According to ML-r2SCAN, Lu on GaN(0001) has a specific interface energy γ_i of -4.30 J m⁻².
At the ML-r2SCAN level, FeGe on an InGaAs₂(001) substrate shows a specific interface energy γ_i of 1.47 J m⁻².
According to ML-r2SCAN, Li on 4H-SiC(0001) has a specific interface energy γ_i of 1.21 J m⁻².
According to ML-r2SCAN, RhTe₂ on a ZnSe(110) substrate has a specific interface energy γ_i of 0.83 J m⁻².
At the ML-r2SCAN level, PtSn4 on GaP(001) shows a specific interface energy γ_i of 0.80 J m⁻².
According to ML-r2SCAN, Ti₂N on a GaP(110) substrate has a specific interface energy γ_i of 0.92 J m⁻².
At the ML-r2SCAN level, YGe on an InP(110) substrate shows a specific interface energy γ_i of -0.45 J m⁻².
At the ML-r2SCAN level, Mg2Au on AlGaN2(10-10) shows a specific interface energy γ_i of 0.89 J m⁻².